Neural-network predictions for materials that may not exist:

Ta₃V₂SiC (#227) by ML-r2SCAN, quasi-harmonic to first order → r²SCAN orientation-averaged coefficient of linear thermal expansion at 300 K 5.8 ppm/°C
Mg₄Ta₂O₉ (#165) by ML-r2SCAN → mean linear CTE at 300 K 8.1 ppm/°C
InAl3Sb4 (I-42m) by ML-r2SCAN+rVV10 → mean linear CTE at 300 K 4.9 ppm/°C
TiAg₅Ge₃ (#223) by ML-r2SCAN, quasi-harmonic to first order → r²SCAN orientation-averaged coefficient of linear thermal expansion at 300 K 17.3 ppm/°C
Ba6SnO8 (Fm-3m) by ML-r2SCAN → mean linear CTE at 300 K 12.0 ppm/°C
La3Cu4P4 (Immm) by ML-r2SCAN, quasi-harmonic to first order → r²SCAN orientation-averaged coefficient of linear thermal expansion at 300 K 13.9 ppm/°C
Co₂In₂GeO₈ (#12) by ML-r2SCAN → mean linear CTE at 300 K 5.6 ppm/°C
YThO₃I (#164) by ML-r2SCAN, quasi-harmonic to first order → r²SCAN orientation-averaged coefficient of linear thermal expansion at 300 K 12.0 ppm/°C
In2TiO5 (Pnma) by ML-r2SCAN → mean linear CTE at 300 K 6.3 ppm/°C
Nd₂Fe₂C₃ (#12) by ML-r2SCAN, quasi-harmonic to first order → r²SCAN orientation-averaged coefficient of linear thermal expansion at 300 K 7.6 ppm/°C
Ir5Co24 (I-43m) by ML-r2SCAN, quasi-harmonic to first order → r²SCAN orientation-averaged coefficient of linear thermal expansion at 300 K 10.4 ppm/°C
CaHfNiB4Rh4 (P-4m2) by ML-r2SCAN → mean linear CTE at 300 K 7.6 ppm/°C
Na₄Cd₂SnTe₆ (#6) by ML-r2SCAN+rVV10 → mean linear CTE at 300 K 20.5 ppm/°C
SrHfInAg₂S₅ (#123) by ML-r2SCAN, quasi-harmonic to first order → r²SCAN orientation-averaged coefficient of linear thermal expansion at 300 K 18.6 ppm/°C
NaCd2Zn2P3 (R-3m) by ML-r2SCAN+rVV10 → mean linear CTE at 300 K 16.6 ppm/°C
NdFeO₂ (#166) by ML-r2SCAN, quasi-harmonic to first order → r²SCAN orientation-averaged coefficient of linear thermal expansion at 300 K 5.3 ppm/°C